| Compound | Symmetry | Case | Method | Surface energy γ [J/m²] |
|---|---|---|---|---|
| Al₂MgGeP₄ | I-4, tetragonal | (310) surface | ML-r²SCAN | 1.04 |